Surrogate-model predictions for possibly hypothetical materials:

SnPt6Cr (P4/mmm, tetragonal), neutral missing Sn atom (v_Sn), Sn-rich limit by ML-r²SCAN -> E_f 2.28 eV
Mg2BaSi2O7 (P-1, triclinic), neutral missing Mg atom (v_Mg), Mg-rich limit by ML-r²SCAN -> E_f 9.39 eV
Re2SrBr4 (Pbcm, orthorhombic), neutral missing Re atom (v_Re), Re-rich limit by ML-r²SCAN -> E_f 1.89 eV
Al9Cu3Si (P63/mmc, hexagonal), neutral missing Al atom (v_Al), Al-rich limit by ML-r²SCAN -> E_f 0.31 eV